Estimates, from a fitted model

Columns: ML-estimated photoelectric work function [electron-volts]; ML-estimated Debye temperature Θ_D [K]; ML-estimated thermal conductivity [W/mK]; ML-estimated linear thermal expansion coefficient [ppm/°C]; ML-estimated formation enthalpy [eV/atom]
Ir0.03Au0.97: 5.27 165 170 14.6 0.06
Ru₀.₄Ta₀.₆B: 4.79 517 23 6.7 -0.69
HfLi₄: 2.94 232 23 30.2 0.06
Dy₂Hg₁₇: 4.14 111 15 28.5 -0.21
I₂O₇: 6.55 275 5.6 28.8 -0.14
Ba₂Se₃Pt: 3.95 188 1.1 14.1 -1.60
LuTlO₃: 4.95 316 5.0 8.2 -2.35
La₀.₄₇Ca₀.₅₃B₆: 2.78 903 39 5.3 -0.45